| Compound | Symmetry | Functional | RI at 589 nm |
|---|---|---|---|
| Cs2MnAl(CN)6 | Fm-3m | ML-r2SCAN+rVV10 shifted to the HSE06 gap | 1.81 |
| Rb2AcYS4 | P2/m | ML-r2SCAN+rVV10 shifted to the HSE06 gap | 2.19 |
| NbGdBa2O6 | Fm-3m, no. 225 | ML-r2SCAN shifted to the HSE06 gap | 2.11 |
| BeRbSbCl6 | P3, no. 143 | ML-r2SCAN+rVV10 shifted to the HSE06 gap | 1.88 |
| Bi4FeTe7 | C2/m | ML-r2SCAN+rVV10 shifted to the HSE06 gap | 5.77 |
| MnGeF6 | Fm-3m, no. 225 | ML-r2SCAN+U shifted to the HSE06 gap | 1.41 |
| C5H5Br2O | Pca2_1, no. 29 | ML-r2SCAN+rVV10 shifted to the HSE06 gap | 1.83 |
| C15H16NbO2 | P2_1, no. 4 | ML-r2SCAN+rVV10 shifted to the HSE06 gap | 1.97 |
| ZrCrSr2O6 | I4/mmm, no. 139 | ML-r2SCAN+U shifted to the HSE06 gap | 2.32 |
| CuFrCl3 | I4/mmm, no. 139 | ML-r2SCAN+rVV10 shifted to the HSE06 gap | 2.29 |
| BiBaNaS3 | Pnma, no. 62 | ML-r2SCAN shifted to the HSE06 gap | 2.98 |
| VLaO4 | I4_1/a, no. 88 | ML-r2SCAN shifted to the HSE06 gap | 2.18 |
| SnGaCsS4 | R3m, no. 160 | ML-r2SCAN+rVV10 shifted to the HSE06 gap | 2.28 |
| TiNpBa2O6 | Fm-3m, no. 225 | ML-r2SCAN shifted to the HSE06 gap + spin-orbit coupling | 2.31 |
| W2EuNaO8 | I-4, no. 82 | ML-r2SCAN shifted to the HSE06 gap | 2.02 |
| Al3Y2SbBr18 | P-1, no. 2 | ML-r2SCAN+rVV10 shifted to the HSE06 gap | 1.97 |
| WUYAcO9 | P-1, no. 2 | ML-r2SCAN shifted to the HSE06 gap | 2.12 |
| NiLa6Ge2S14 | P3, no. 143 | ML-r2SCAN shifted to the HSE06 gap | 2.61 |
| BaFe2S4 | I4/m | ML-r2SCAN shifted to the HSE06 gap | 2.99 |
| In2CaBa2As4 | R3, no. 146 | ML-r2SCAN+rVV10 shifted to the HSE06 gap | 3.86 |
| C3AlH9 | Pnn2, no. 34 | ML-r2SCAN+rVV10 shifted to the HSE06 gap | 1.61 |
| PuAgLiSe3 | Cmcm, no. 63 | ML-r2SCAN+rVV10 shifted to the HSE06 gap | 2.67 |
| HfMn2Se4 | C2/m, no. 12 | ML-r2SCAN+rVV10 shifted to the HSE06 gap | 3.73 |
| Al2NbTaO8 | Ama2, no. 40 | ML-r2SCAN shifted to the HSE06 gap | 2.14 |